Output of a DFT surrogate for real and hypothetical materials (not first-principles results):

triclinic C₁₄H₁₆AuS₆(010) slab [#2] by ML-r2SCAN+rVV10 -> work function 4.32 eV
Zr2ZnAs [P21/m], (10-3) surface by ML-r2SCAN+rVV10 -> work function 4.06 eV
tetragonal NbRh₅Ge(111) slab [#123] by ML-r2SCAN -> work function 4.75 eV
hexagonal LaPt₂Al(101̄3) slab [#194] by ML-r2SCAN -> work function 3.49 eV
hexagonal BaBeTi(112̄8) slab [#194] by ML-r2SCAN -> work function 2.41 eV
CeAsS [Pnma], (100) surface by ML-r2SCAN+rVV10 -> work function 4.48 eV
Sc5O4P2 [Cmcm], (010) surface by ML-r2SCAN -> work function 3.28 eV
hexagonal NaZnBi(0001) slab [#187] by ML-RPBE -> work function 2.15 eV